Estimated by a model fitted to DFT

At the ML-HSE06 level, the Te_P-Y_Ga complex in zinc-blende GaP in F-43m shows a binding energy (positive if they attract) (Te_P(+1) + Y_Ga(0) → Te_P–Y_Ga(+1)) of -0.01 eV.
According to ML-predicted HSE06, substitutional tin on the aluminum sublattice paired with zinc substituting for aluminum in wurtzite AlN has a complex binding energy, Sn_Al(+1) + Zn_Al(-1) → Sn_Al–Zn_Al(0) of 0.59 eV.
According to ML-predicted HSE06, a complex of substitutional lanthanum on the aluminum sublattice and an extra, interstitial fluorine atom in α-Al2O3 has a binding energy with pair and constituents neutral of 0.81 eV.
At the ML-predicted HSE06 level, C substituting for Ti directly beside the Ti monovacancy in rutile TiO2 in P42/mnm shows a binding energy (positive if they attract) (C_Ti(+1) + v_Ti(0) → C_Ti–v_Ti(+1)) of 0.74 eV.